Learned estimates of DFT results for known or invented materials (not simulated directly).

When the GaAs₁₋ₓPₓ (x = 0.75)/In₀.₁₂₅Al₀.₇₅Ga₀.₁₂₅P heterojunction, strained to GaAs (001) is calculated with ML-HSE06 + SOC (remark: this method failed a lab check), the hole barrier from the first layer into the second is 0.58 eV.
We ran ML-HSE06 on a substitutional bromine impurity at the sulfur site in tetragonal Cd₄BeS₅ (space group I4̄) (remark: further charges may be stable) and found that its transition level above valence band (+1/0) is 2.61 eV.
When monoclinic C₁₄H₂₀Br₃IN₂ (space group C2/c) is calculated with ML-r2SCAN+rVV10, the mean electron mass is 5.6 electron masses.
When a fcc Cu(111) contact on orthorhombic Sc₂S₃(001), fit 2 is calculated with ML-r2SCAN+rVV10 with HSE06 band edges (remark: this method failed a lab check), the electron barrier is 0.20 eV.
When monoclinic Cs₆Tb₁₈Te₂P₂N₈O₂₁ (space group C2/m) is calculated with ML-r2SCAN+rVV10, the mean electron mass is 0.93 electron masses.
When triclinic InGa₂AlO₆ (space group P1̄) is calculated with ML-r²SCAN, the electronic permittivity by r2SCAN is 3.64.
When Ga2Hf5Bi3 (space group R-3m) is calculated with ML-PBEsol, the estimated band gap is 0.00 eV.
We ran ML-r²SCAN on amorphous Al75Si25 oxide (remark: a learned potential made the glass) and found that its formation energy is -3.06 eV/atom.
When amorphous TeO₂-GeO₂-WO₃ (molar ratio 50:25:25) is calculated with ML-r2SCAN+rVV10 (remark: a learned potential made the glass), the formation energy is -1.59 eV/atom.
We ran ML-HSE06 on orthorhombic ZnCSe₂ (space group Pna2₁) and found that its energy of formation is -0.20 eV per atom.
We ran ML-r2SCAN with HSE06's shift on amorphous Si89In11 oxynitride with 83% N (remark: a learned potential made the glass; this method failed a lab check) and found that its estimated Tauc gap is 3.98 eV.
We ran ML-r2SCAN+U+rVV10 on the (3 1 0) surface of spinel Mg₂GeO₄ and found that its surface energy is 2.08 J/m².
We ran ML-r²SCAN on the (1 1 1) surface of cubic K₂MnAgH₆ (space group Fm3̄m) and found that its surface energy is 0.35 J/m².
When MgSe/AlAs0.3125P0.0625Sb0.625 on InP(001) is calculated with ML-HSE06 + SOC (remark: this method failed a lab check), the electron barrier from the first layer into the second is 0.09 eV.
When a fcc Ag(111) contact on orthorhombic SrSnO₃(010) is calculated with ML-r2SCAN+rVV10 with HSE06 band edges (remark: this method failed a lab check), the electron barrier is 0.85 eV.
We ran ML-r²SCAN on the (0 0 1) surface of monoclinic Fe₃Al₆Zn (space group P2₁/m) and found that its surface energy is 1.32 J/m².
When monolayer MoTe₂ contacted by Au(111) is calculated with ML-r2SCAN+rVV10 with HSE06 band edges (remark: this method failed a lab check), the electron barrier is 0.62 eV.
When monoclinic Al₂O₃(100) covered by cubic Ba₃SnO(111) is calculated with ML-r2SCAN+rVV10 (remark: this method failed a lab check), the work of separation is 0.72 J/m².
We ran ML-HSE06 + SOC on the AlₓGa₁₋ₓSb (x = 0.9375)/In₀.₁₂₅Al₀.₆₂₅Ga₀.₂₅As₀.₅Sb₀.₅ heterojunction, strained to Al₀.₉₃₇₅Ga₀.₀₆₂₅Sb (001) (remark: this method failed a lab check) and found that its hole barrier from the first layer into the second is -0.02 eV.
When AsU2I6 (space group R3) is calculated with ML-HSE06, the estimated band gap is 1.67 eV.
We ran ML-HSE06 on ZnInAlTiN4 (space group Pc) and found that its estimated band gap is 3.69 eV.
We ran an ML model of a dielectric-dependent hybrid + SOC on the SrZrₓHf₁₋ₓO₃ (x = 0.25)/KNbₓSb₁₋ₓO₃ (x = 0.75) heterojunction, strained to KTaO₃ (001) (remark: this method failed a lab check) and found that its hole barrier from the first layer into the second is -0.18 eV.
When the NaNbO₃/Ca₀.₅Pb₀.₅Sn₀.₂₅Ti₀.₇₅O₃ heterojunction, strained to KTaO₃ (001) is calculated with an ML model of a dielectric-dependent hybrid + SOC (remark: this method failed a lab check), the hole barrier from the first layer into the second is -1.00 eV.
We ran ML-r2SCAN+U+rVV10 and HSE06 on trigonal MnHfBr₆ (space group P3̄1c) and found that its static permittivity is 7.1.
We ran ML-r2SCAN+rVV10 on the (0 0 1) surface of tetragonal Zr₂Hg₃ (space group P4/nmm) and found that its surface energy is 0.99 J/m².
When tetragonal Ca₂Al₄Fe₃Te₁₇ (space group I4̄) is calculated with ML-r2SCAN and r2SCAN+rVV10, the static permittivity is 21.0.
We ran ML-r2SCAN+rVV10 on Ca(001) on Ta-ended TaB2(0001) (aluminium diboride structure) (remark: this method failed a lab check) and found that its work of separation is 2.18 J/m².
When orthorhombic HgSc₄O₇ (space group Ibam) is calculated with ML-r²SCAN, the mean lattice thermal conductivity with one isotope of each element at 300 K by the Boltzmann equation in r2SCAN is 4.1 W/(m K).
We ran ML-r2SCAN+rVV10 on the (1 1 0) surface of cubic Mg₃PbN (space group Pm3̄m) and found that its surface energy is 1.05 J/m².
We ran ML-r2SCAN+rVV10 on bilayer CuTiP₂Cl₆ (space group 148) (remark: this method failed a lab check) and found that its work of separation is 0.197 J/m².
When tetragonal Ta₃B₂(110) covered by cubic Rb₂S(111) is calculated with ML-r2SCAN+rVV10 (remark: this method failed a lab check), the work of separation is 1.14 J/m².
When the (2 1 0) surface of tetragonal FeTa₃Te₈ (space group P4₂/nnm) is calculated with ML-r²SCAN, the surface energy is 0.13 J/m².